Estimates for ideal, clean interfaces

Within ML-predicted r²SCAN+rVV10, Pm-3m HfRu(110) on Fd-3m LaRh2(100) is found to have a work of separation of 3.71 J m⁻².
P-1 Fe3Al2Si3(001) on Fm-3m NaI(100) was studied in ML-predicted r²SCAN+rVV10, where its work of separation equals 0.58 J m⁻².
Pmmn CuTe(001) on P63mc AlN(10-10) was studied in ML-predicted r²SCAN+rVV10 (remark: this method failed a lab check: work of separation), where its work of separation equals 0.39 J m⁻².
Within ML-predicted r²SCAN+rVV10, TiAl(110) on top of Nb4O5(100) is found to have a work of separation of 3.05 J m⁻².
Ti(10-10) on top of TaIr3(110) was studied in ML-predicted r²SCAN+rVV10, where its work of separation equals 6.31 J m⁻².
C2/c Nb2O5(111) on I-42d SiO2(110) was studied in ML-predicted r²SCAN+rVV10, where its work of separation equals 1.72 J m⁻².
Within ML-predicted r²SCAN+rVV10, BaNb4O6(001) on top of NbTe4(100) is found to have a work of separation of 0.85 J m⁻².
Within ML-predicted r²SCAN+rVV10, Fm-3m Al(110) on Pm-3m ScAl3(100) is found to have a work of separation of 1.98 J m⁻².
Within ML-predicted r²SCAN+rVV10, Be(10-10) on top of AuSn(0001) is found to have a work of separation of 2.54 J m⁻².
Pm-3m TbHg(111) on Fd-3m Si(111) was studied in ML-predicted r²SCAN+rVV10 (remark: this method failed a lab check: work of separation), where its work of separation equals 2.79 J m⁻².
Within ML-predicted r²SCAN+rVV10, Ta2C(0001) on top of NdSb(100) is found to have a work of separation of 2.46 J m⁻².
Co2Si(001) on top of Tm(0001) was studied in ML-predicted r²SCAN+rVV10, where its work of separation equals 4.03 J m⁻².
Pm-3m YZn(110) on P63/mmc MoSe2(0001) was studied in ML-predicted r²SCAN+rVV10 (remark: this method failed a lab check: work of separation), where its work of separation equals 1.1 J m⁻².
LaN(100) on top of CaO(100) was studied in ML-predicted r²SCAN+rVV10, where its work of separation equals 0.58 J m⁻².
Within ML-predicted r²SCAN+rVV10, Ni3Si(110) on top of HfS2(0001) (remark: this method failed a lab check: work of separation) is found to have a work of separation of 1.72 J m⁻².
Within ML-predicted r²SCAN+rVV10, Mo5Si3(110) on top of ZrC(100) is found to have a work of separation of 3.46 J m⁻².
Within ML-predicted r²SCAN+rVV10, YB2(10-11) on top of TlAgTe(100) (remark: this method failed a lab check: work of separation) is found to have a work of separation of 1.38 J m⁻².
Nb3Te(100) on top of AlP(110) was studied in ML-predicted r²SCAN+rVV10 (remark: this method failed a lab check: work of separation), where its work of separation equals 2.13 J m⁻².
LuPd(110) on top of BaBiO3(10-1) was studied in ML-predicted r²SCAN+rVV10 (remark: this method failed a lab check: work of separation), where its work of separation equals 3.69 J m⁻².
Within ML-predicted r²SCAN+rVV10, R-3m CuCrO2(1-102) on I-4 ZnIn2Se4(100) is found to have a work of separation of 0.48 J m⁻².
Within ML-predicted r²SCAN+rVV10, NbAs(101) on top of cubic SrZrO3(110) (remark: this method failed a lab check: work of separation) is found to have a work of separation of 2 J m⁻².
YPt2(110) on top of RuO2(100) was studied in ML-predicted r²SCAN+rVV10, where its work of separation equals 3.04 J m⁻².
Within ML-predicted r²SCAN+rVV10, InP(111)A on top of cubic CuI(111)B is found to have a work of separation of 1.03 J m⁻².
NbIr(100) on top of SiO2(001) [P41212] was studied in ML-predicted r²SCAN+rVV10 (remark: this method failed a lab check: work of separation), where its work of separation equals 2.6 J m⁻².